# Predictions of a model fitted to DFT for possibly hypothetical materials (not first-principles results)

Within ML-r²SCAN+rVV10 with HSE06 band edges, the WSe2(0001) [P63/mmc]/Sr2TiO4(001) [I4/mmm] heterojunction, lattice match 2 is found to have a band offset VBM(WSe2) − VBM(Sr2TiO4) of 0.1 eV.